{"compound": "Cs4H2BiAs", "space_group": "P-6m2", "method": "ML-hybrid DFT (HSE06)", "estimated energy gap [eV]": 1.03}
{"compound": "K3YO2", "space_group": "Pnnm", "method": "ML-hybrid DFT (HSE06)", "estimated energy gap [eV]": 0.00}
{"compound": "Li8P2S", "space_group": "C2/m", "method": "ML-hybrid DFT (HSE06)", "estimated energy gap [eV]": 2.07}
{"compound": "GaTlSb", "space_group": "R-3m", "method": "ML-hybrid DFT (HSE06)", "estimated energy gap [eV]": 0.00}
{"compound": "Ca7H12I2", "space_group": "P-6", "method": "ML-hybrid DFT (HSE06)", "estimated energy gap [eV]": 4.55}
{"compound": "aramayoite (Ag3BiSb2S6)", "method": "ML-hybrid DFT (HSE06)", "estimated energy gap [eV]": 1.80}
{"compound": "SrCa2CdO4", "space_group": "Cmmm", "method": "ML-HSEsol", "estimated energy gap [eV]": 3.95}
{"compound": "LiBaScSe3", "space_group": "Cmcm", "method": "ML-hybrid DFT (HSE06)", "estimated energy gap [eV]": 1.99}
{"compound": "Ga7Co3Os2Au12", "space_group": "R-3", "method": "ML-hybrid DFT (HSE06)", "estimated energy gap [eV]": 0.00}
{"compound": "YNbAl4", "space_group": "F-43m", "method": "ML-hybrid DFT (HSE06)", "estimated energy gap [eV]": 0.00}
{"compound": "AlMgBe(PO4)F4", "space_group": "Cm", "method": "ML-hybrid DFT (HSE06)", "estimated energy gap [eV]": 7.75}
{"compound": "AcCuOSe", "space_group": "P-1", "method": "ML-hybrid DFT (HSE06)", "estimated energy gap [eV]": 2.31}
{"compound": "In2GaAs3S6O3", "space_group": "Cmmm", "method": "ML-hybrid DFT (HSE06)", "estimated energy gap [eV]": 1.88}
{"compound": "RaNb2O6", "space_group": "Fd-3m", "method": "ML-DD-r2SCANH with spin-orbit coupling", "estimated energy gap [eV]": 4.29}
{"compound": "Li4PdO4", "space_group": "P21/c", "method": "ML-hybrid DFT (HSE06)", "estimated energy gap [eV]": 2.76}
{"compound": "KAgCuVO4", "space_group": "P21", "method": "ML-hybrid DFT (HSE06)", "estimated energy gap [eV]": 3.09}
{"compound": "ordered K1.5Li0.5ZnH4", "space_group": "P-3m1", "method": "ML-hybrid DFT (HSE06)", "estimated energy gap [eV]": 5.17}
{"compound": "BaPb3Br8", "space_group": "R-3m", "method": "ML-hybrid DFT (HSE06)", "estimated energy gap [eV]": 3.66}
{"compound": "Pt9Ag17Hg", "space_group": "R3m", "method": "ML-hybrid DFT (HSE06)", "estimated energy gap [eV]": 0.00}
{"compound": "C16H28N10InO10", "space_group": "P-1", "method": "ML-hybrid DFT (HSE06)", "estimated energy gap [eV]": 4.49}
{"compound": "MgSiTe3", "space_group": "C2/m", "method": "ML-hybrid DFT (HSE06)", "estimated energy gap [eV]": 1.37}
{"compound": "ordered Zr0.25Ti0.75O2", "space_group": "Pca21", "method": "ML-hybrid DFT (HSE06)", "estimated energy gap [eV]": 4.25}
{"compound": "Ni2RhPt9", "space_group": "P4/mmm", "method": "ML-hybrid DFT (HSE06)", "estimated energy gap [eV]": 0.00}
{"compound": "CaLaLiTe3", "space_group": "P21/m", "method": "ML-hybrid DFT (HSE06)", "estimated energy gap [eV]": 1.55}
{"compound": "Co2Ge", "space_group": "Pnma", "method": "ML-hybrid DFT (HSE06)", "estimated energy gap [eV]": 0.00}
{"compound": "Rh3Sn2As", "space_group": "Cmc21", "method": "ML-hybrid DFT (HSE06)", "estimated energy gap [eV]": 0.00}
{"compound": "TlCu2AgO4", "space_group": "C2/m", "method": "ML-hybrid DFT (HSE06)", "estimated energy gap [eV]": 1.22}
{"compound": "K3SbY2O6", "space_group": "C2/m", "method": "ML-hybrid DFT (HSE06)", "estimated energy gap [eV]": 3.70}
{"compound": "K2Mo2O3(O2)4·4H2O", "space_group": "P-1", "method": "ML-hybrid DFT (HSE06)", "estimated energy gap [eV]": 4.11}
{"compound": "TiCr3O8", "space_group": "C2/m", "method": "ML-hybrid DFT (HSE06)", "estimated energy gap [eV]": 1.77}
{"compound": "CsSH", "space_group": "Pnna", "method": "ML-hybrid DFT (HSE06)", "estimated energy gap [eV]": 4.50}
{"compound": "Mg3Zn3Te4O2", "space_group": "P-4m2", "method": "ML-hybrid DFT (HSE06)", "estimated energy gap [eV]": 1.66}